{"compound": "WO3 (010) (monoclinic tungsten trioxide structure)/Ta (110) interface", "method": "ML-r2SCAN+rVV10 with HSE06 band edges", "Schottky barrier height for electrons [eV]": -0.17}
{"compound": "V(110) on Nb2O5(100) (B-type pentoxide structure)", "method": "ML-r2SCAN+rVV10 with HSE06 band edges", "Schottky barrier height for electrons [eV]": 0.36}
{"compound": "AlF3 (11−20) (rhombohedral trifluoride structure)/AgMg (110) interface", "method": "ML-r2SCAN+rVV10 with HSE06 band edges", "Schottky barrier height for electrons [eV]": 1.82}
{"compound": "SnO2 (101) (rutile structure)/CuPd (110) interface", "method": "ML-r2SCAN+rVV10 with HSE06 band edges", "Schottky barrier height for electrons [eV]": 0.17}
{"compound": "Sb(0001) on CaF2(110) (fluorite structure)", "method": "ML-r2SCAN+rVV10 with HSE06 band edges", "Schottky barrier height for electrons [eV]": 5.30}
{"compound": "CoAl(110) on CeO2(110) (fluorite structure)", "method": "ML-r2SCAN+rVV10 with HSE06 band edges", "Schottky barrier height for electrons [eV]": 0.73}
{"compound": "CaMoO4 (112) (scheelite structure)/Cu (001) interface", "method": "ML-r2SCAN+rVV10 with HSE06 band edges", "Schottky barrier height for electrons [eV]": 0.63}
{"compound": "Si2N2O (010) (sinoite structure)/TiAl (101) interface", "method": "ML-r2SCAN+rVV10 with HSE06 band edges", "Schottky barrier height for electrons [eV]": 3.63}